To the reader: each result here is what a machine-learned model estimates the named functional would give, not a calculation or measurement. Some random noise has been added.

Estimated relaxed work of separation for the Tl (0001)/HfO₂ (210) (polar orthorhombic hafnia type) interface after the addition of 3.67 ML of F (remark: not checked against measurements) (ML-predicted r2SCAN): 1.3 J/m^2.
According to ML-predicted HSE06, the pair binding energy (neutral pair from neutral constituents, positive if bound) for Bi on Te's site next to Cl on Te's site in zinc-blende CdTe (F-43m) equals about 1.50 eV.
ML-predicted r2SCAN interface segregation energy (lowest-energy interface site minus semiconductor bulk site) for one Se atom in place of a host Ge atom at the Mo₃Si/Ge (110) interface (remark: an idealized interface): -2.8 eV.
For a phosphorus–tungsten defect pair (PGe–WGe) in zinc-blende SiGe (atomically ordered alloy), the binding energy Eb for neutral defects (positive if bound) expected from ML-predicted HSE06 is 1.3 eV.
For the pair binding energy (positive if bound) for neutral pair from neutral constituents for Se_Ge–F_i in zinc-blende SiGe (an ordered alloy), the ML-predicted HSE06 value is 1.8 eV.
Here the binding energy (neutral defects, positive means attraction) for the complex formed by a Ba substitutional on Hf and a C substitutional on Hf (Ba_Hf–C_Hf) in o-hafnium(IV) oxide (Pca21) is given by ML-predicted HSE06 as 0.8 eV.
The ML-predicted r2SCAN functional places the best-site segregation energy (interface minus semiconductor interior) for the Zn_i defect at the interface between CaGe and Si (110) (remark: an idealized interface) at about -2.1 eV.
For a vacancy of O next to Ag on Hf's site in HfO2 (Pca21), the association energy (> 0 is attractive) for neutral pair from neutral constituents at the ML-predicted HSE06 level of theory is 6.0 eV.
At the ML-predicted r2SCAN level, the separation energy per unit area (after relaxation, impurity kept on the side that minimizes the energy) for the Ag (111)/rhombohedral MoB2-structured MoB₂ (011̄2) interface with H impurities at 5.8e14 cm⁻² (remark: not checked against measurements) is about 1.02 J/m^2.
Applied to the Mo vacancy and substitutional Bi on the Te site in adjacent positions in the single-layer MoTe₂ lattice, ML-predicted HSE06 gives the neutral complex binding energy as 0.34 eV.
Using ML-predicted HSE06, we find that the sequential binding energy (energy with which the preformed neutral cluster holds one further neutral interstitial) for interstitial Nb added to the As2V cluster in diamond cubic Si (Fd-3m, no. 227) is 2.5 eV.
Based on ML-predicted HSE06, the binding energy of the complex for neutral defects (energy released on pairing) for Al on Ge's site next to B on Si's site in zinc-blende SiGe (F-43m, an ordered alloy) is estimated at 0.2 eV.
Question: For a single Zn interstitial at the Si (111) face beneath a layer of VIr (relaxed from COD 2310206) (remark: an idealized interface), what is the solute segregation energy (energy with the dopant at its preferred interface site less that with it in the semiconductor) in ML-predicted r2SCAN? Answer: -2.0 eV.
The short answer is that the ML-predicted r2SCAN work of adhesion (energy per area to part the interface into relaxed surfaces, leaving the impurity where the energy is lower) for the Ag (111)/rhenium diboride-structured ReB₂ (112̄0) stack with N impurities at 1.3e15 cm⁻² between the layers (remark: not checked against measurements) is about 0.7 J/m^2.
What does ML-predicted HSE06 give for the binding energy (positive if they attract) (between neutral defects) of the complex formed by tin on a lattice site and strontium on a lattice site in diamond-cubic germanium? 0.5 eV.
The predicted total binding energy (fully separated minus clustered, neutral charge states throughout) for a monovacancy with one N and one Zn substituted in its first shell in diamond-cubic Ge (Fd-3m), using ML-predicted HSE06, is 2.59 eV.
The ML-predicted r2SCAN prediction for the segregation energy (negative when the best interface site is more stable than a site inside the semiconductor) of the C_i defect at the buried interface of W-covered Si (001) (remark: an idealized interface) is about -3.02 eV.
